Machine-learning estimates (not first-principles results).

ML-r2SCAN with HSE06 band edges run on MgBe₁₂C₅N₂ in P3̄m1, trigonal, interstitial N (Nᵢ) (remark: further charges may be stable) finished: transition level above valence band (0/-1) = 0.99 eV
ML-DFT (r2SCAN) run on Pd₃Ag₂Au₃ in I4̄m2, tetragonal, (100) surface plane finished: work function = 4.90 eV
ML-r2SCAN+U run on α-NaVO(PO₄) finished: electron effective mass = 3.4 electron masses
ML-r2SCAN+rVV10 run on amorphous PYBTiOx (P:Y:B:Ti = 82:7:6:5) (remark: a learned potential made the glass) finished: Young's modulus = 56 GPa
ML-r2SCAN+rVV10 run on Mg₅Be₇HgTe₈S₅ in R3̄m, rhombohedral finished: electron effective mass = 0.43 electron masses
ML-DFT (r2SCAN) run on Mn₂IrN in P6̄m2, hexagonal, (101̄7) surface plane finished: work function = 4.34 eV
ML-r2SCAN+rVV10 run on Ca₄YTe₅ in P3̄m1, trigonal finished: estimated band gap = 0.00 eV
ML-r2SCAN+rVV10 with HSE06 band edges run on Fm3̄m Pd(100)/Cmce Bi₂TeO₆(010) (remark: this method failed a lab check) finished: electron barrier = 0.59 eV